Neural-network predictions for known or invented materials (not simulated directly)

Formula	Symmetry	Functional	Degree of transport spin polarisation [%]
Sr5Ca10Co8Ru4Pt3	C2	ML-r²SCAN	25
HfFeCo2Pd2Al2	P-4m2	ML-r²SCAN	68
Ni15NbTe4	I4mm	ML-r²SCAN	16
V4AuC2As	P-6m2	ML-r²SCAN	-5